# Machine-learning estimates for real and hypothetical materials

LaN in Fm-3m, cubic, (110) slab, from the bulk band edges
functional: ML-HSE06 hybrid DFT
VBM depth below vacuum: 2.97 eV

CdAsO2Cl in P21/m, (001) surface, from the bulk band edges
functional: ML-r2SCAN+rVV10
VBM depth below vacuum: 6.89 eV

Ca2Sn3O8 in C2/m, (110) surface, from the bulk band edges
functional: ML-r2SCAN meta-GGA
VBM depth below vacuum: 6.91 eV

Rb2NbF6 in P-3m1, trigonal, (01-11) slab, from the bulk band edges
functional: ML-HSE06 hybrid DFT
VBM depth below vacuum: 4.67 eV

C12H12InN8Tl in P-1, triclinic, (100) slab, from the bulk band edges
functional: ML-HSE06 hybrid DFT
VBM depth below vacuum: 6.48 eV

Ba5Ru2O9(O2) in C2/c, monoclinic, (001) slab, from the bulk band edges
functional: ML-r2SCAN meta-GGA
VBM depth below vacuum: 2.92 eV

Zr6Al2Sb8OsPt8 in Cm, monoclinic, (010) slab, from the bulk band edges
functional: ML-r2SCAN meta-GGA
VBM depth below vacuum: 4.57 eV

Mn2Si2GaP3 in C2, (30-1) surface, from the bulk band edges
functional: ML-r2SCAN meta-GGA
VBM depth below vacuum: 5.18 eV